Machine-learning estimates (not calculations):

Crystal	Space group	Theory	Interband ε2 (0.75 eV)
Sr<sub>6</sub>Ge<sub>2</sub>OLa	Fm-3m, cubic	ML-r2SCAN+rVV10	12.3
Cr<sub>2</sub>GaTeS<sub>3</sub>	P3m1, trigonal	ML-r2SCAN	2.53